Estimates for ideal, clean interfaces

[surrogate r2SCAN+rVV10] L21 Co2FeGa(100) deposited on orthorhombic SrZrO3(101) (remark: this method failed a lab check: work of separation): ideal work of separation (W_sep) = 2.23 J m-2
[surrogate r2SCAN+rVV10] CsCl-type TbZn(100) deposited on hexagonal MgB2(10-10): ideal work of separation (W_sep) = 3.71 J m-2
[surrogate r2SCAN+rVV10] spinel Mg2GeO4(110) deposited on orthorhombic LaScO3(100): ideal work of separation (W_sep) = 3.11 J m-2
[surrogate r2SCAN+rVV10] Pm-3n Nb3Au(100) on Fm-3m MnSe(100) (remark: this method failed a lab check: work of separation): ideal work of separation (W_sep) = 2.25 J m-2